Approximate values from a learned model for possibly hypothetical materials (not first-principles results).

We ran ML-HSE06 on a Ge antisite on the F site in GeClF [P213] (remark: further charges may be stable) and found that its (−/0) acceptor level above the valence band is 2.20 eV.
When amorphous HfAlLaOxNy (Hf:Al:La = 57:32:11, O:N = 72:28) is calculated with ML-r2SCAN+rVV10 (remark: a learned potential made the glass), the formation energy per atom is -2.99 eV atom⁻¹.
We ran ML-r²SCAN on a neutral Se vacancy in Hf4NSe5 [C2/m] (Se-rich) and found that its ΔEf is 3.43 eV.
When the (001) Nb3TiB4 surface [Pmm2] is calculated with ML-r²SCAN, the vacuum work function is 3.71 eV.
We ran ML-r2SCAN+rVV10 with HSE06 band edges on the TiS2–single-layer BiOBr interface (remark: this method failed a lab check) and found that its n-type Schottky barrier is 1.07 eV.
We ran ML-r²SCAN on Hf3NpH4O16 [C2/m] and found that its formation energy from the elements is -2.26 eV atom⁻¹.
We ran ML-r2SCAN+rVV10 on a learned potential's paths on S diffusion via vacancies in BeHg3S4 [I-42m] (ion charge: 2, path: the easiest) and found that its diffusion barrier is 0.85 eV.
We ran ML-HSE06 on the (110) surface of CaSrSi2Te6 [C2/c] (from the bulk band edges) and found that its E_vac − E_VBM is 5.75 eV.
We ran ML-r2SCAN+rVV10 with HSE06 band edges on the TlInTe2(110) [I4/mcm]/CaIn2P2(0001) [P63/mmc] heterojunction, lattice match 2 and found that its valence band step from the substrate to the film is -0.60 eV.
We ran ML-r2SCAN with HSE06 band edges on a NiP3 contact on AlN(000-1) (remark: this method failed a lab check) and found that its n-type Schottky barrier is 2.27 eV.
We ran ML-r²SCAN on MgTi3Cu4Sn8 [Pc] and found that its formation energy from the elements is -0.13 eV atom⁻¹.
When GdY2H3O3 [I-4m2] is calculated with ML-r²SCAN, the bulk modulus B is 127 GPa.